Estimates, from a fitted model

# ML-estimated band gap [electron-volts]
BiNaS₆Ti₂ | 1.06
SrIBr | 5.54
Mg₀.₉Zn₀.₁H₁₄SO₁₁ | 6.80
Fe0.5Mn0.5HfF6 | 4.12
Zn₀.₃Hg₀.₇S | 1.24
Zn₀.₁Mn₀.₉Ga₂Se₄ | 2.53
BiS₀.₃₁Se₀.₆₉I | 1.31
Na2In2SnTe6 | 1.25
Rb₁.₇₄K₀.₂₆TbO₃ | 3.75
Ba0.04Sr0.96H2Br2O5 | 4.55
Ba₁.₄Sr₀.₆ZnS₃ | 3.11
Sr2Os2O7 | 0.22
CsNa7(CoO3)2 (C2/m) | 1.54
Rb₂GaF₅ | 8.46
SiS₀.₈Se₁.₂ | 2.43
CsSrPO₄ | 7.21